Output of a DFT surrogate for materials that may not exist (not first-principles results).

Calculations on cubic AsPtSc in F-43m with ML-r2SCAN+rVV10 yield a predicted band gap of 0.07 eV.
Calculations on monoclinic Al<sub>2</sub>Ga<sub>2</sub>O<sub>8</sub>Si in C2/m with ML-r²SCAN yield a predicted band gap of 4.26 eV.
Calculations on triclinic Ge<sub>8</sub>NiS<sub>12</sub>Sn<sub>3</sub> in P1 with ML-r2SCAN+rVV10 yield a predicted band gap of 0.63 eV.
With ML-r²SCAN, we obtain for Co2NiIr3 in P-62m a predicted band gap of 0.00 eV.